## hafnium titanium oxide glass (Ti/(Hf+Ti) = 0.17)
ML-DFT-r2SCAN results
remark: a learned potential made the glass
low-frequency dielectric constant: 20.6

## Si-Mg-O-N glass (cation ratio Si:Mg = 80:20, N/(N+O) = 0.12)
ML-DFT-r2SCAN results
remark: a learned potential made the glass
low-frequency dielectric constant: 5.54

## La₀.₇₄Zr₀.₁₄Si₀.₁₂Ox glass
ML-DFT-r2SCAN results
remark: a learned potential made the glass
low-frequency dielectric constant: 23.6

## amorphous In48Sn26Ga20Al6 oxide
ML-DFT-r2SCAN results
remark: a learned potential made the glass
low-frequency dielectric constant: 14.6